Rough figures, taken from calculations and perturbed at random.

If you need the valence band lineup (SnTe measured from BN) for Fm-3m SnTe(110) on F-43m BN(110), approximate r²SCAN+rVV10 with HSE06 band edges gives about 3.4 eV.
Approximate PBE0 predicts the binding energy E$_{b}$ (Hf$_{In}^{+1}$ + Zn$_{Ga}^{-1}$ -> (Hf$_{In}$-Zn$_{Ga}$)$^{0}$, > 0 is attractive) for antisite Zn on the Ga sublattice neighboring Hf substituting for In in monoclinic indium gallium zinc oxide (InGaZnO$_{4}$) (P2/m, long-range-ordered alloy) to be 0.56 eV.
Approximate r²SCAN (VASP, relaxed) | S substituting for Si in plane 4 (site 6, 4 Si neighbors) at the a-Ti$_{0.50}$Si$_{0.50}$/Si interface, wide sample 8 | ΔSBH for electrons | -0.48 eV
Entry for O$_{i}$ diffusion in ordered zinc blende In$_{0.5}$Ga$_{0.5}$As (neutral): approximate r²SCAN activation barrier for 3D migration (upper bound) = about 2.3 eV.
Using approximate r²SCAN, we find that the GB segregation energy at the energetically preferred site for nickel in aluminum at 500 K is -1.21 eV.
For In migration by the interstitial mechanism in Al2O3 (C2/m, θ-phase, charge +1), the approximate r²SCAN upper bound to the energy barrier for 2D migration in the (1 0 0) plane is about 3.1 eV.
For the migration barrier height along [0 0 1] of O-vacancy-assisted migration of O-site Cl in rutile SnO$_{2}$ (+1 charge state) (remark: The lowest form has the vacancy as far from the guest as the definition allows, so they may repel, and be kept together only by the definition), approximate r²SCAN yields about 3.77 eV.
Property: metastable donor level (+1/0) above E$_{v}$; system: N substituting for O neighboring N substituting for O in rutile GeO$_{2}$; approximate r²SCAN value: 0.07 eV.
Using approximate HSE, we find that the binding energy E$_{b}$ (Se$_{S}^{0}$ + Ta$_{Mo}^{-1}$ -> (Se$_{S}$-Ta$_{Mo}$)$^{-1}$, > 0 is attractive) for Se on S's site next to Ta on Mo's site in 2H-MoS2 (P63/mmc) is 0.06 eV.
Estimated conduction band lineup (Y$_{2}$Ti$_{2}$O$_{7}$ measured from GeTe) for Y$_{2}$Ti$_{2}$O$_{7}$(110) grown on cubic GeTe(110) (approximate r²SCAN+rVV10 with HSE06 band edges): 0.7 eV.
The approximate HSE06 (Ansatz, unrelaxed) data give the E$_{seg}$ relative to the bulk for P substituting for Si in plane 3 (site 4, 4 Si neighbors) at the a-Ti$_{0.50}$Si$_{0.50}$/Si interface, wide sample 5 as -0.6 eV.
[approximate r²SCAN] The lowest calculated energy vs. the NN pair (charge 0, separation 4.56 Å) for Li substituting for Zn neighboring Al substituting for Zn in wurtzite ZnO is 0.1 eV.
According to approximate r²SCAN, the bulk-to-interface segregation energy ΔE$_{seg}$ (In$_{0.5}$Ga$_{0.5}$P bulk reference) for S in place of P at the interface of In0.5Al0.5P on In0.5Ga0.5P(001) (0.78×10¹⁴ per cm²) equals about 0.0 eV.
Our approximate r²SCAN estimate of the lowest calculated energy vs. the NN pair (charge +1, separation 4.3 Å) for Mo substituting for In neighboring C substituting for O in cubic In$_{2}$O$_{3}$ (remark: a level of C_O–Mo_In may be missing) is about 2.71 eV.
In this work, the energy to move the impurity from the Si$_{0.75}$Ge$_{0.25}$ interior to the silicon interior for Se in place of Ge or Si at the interface of Si on Si0.75Ge0.25(001) (1.66×10¹⁴ per cm²) (remark: the alloy is an ordered stand-in) at the approximate r²SCAN level is 0.08 eV.
With approximate r²SCAN, the highest saddle-point energy for solute jumps for Ti-vacancy-assisted migration of Ti-site Sn in hcp Ti is 0.46 eV.
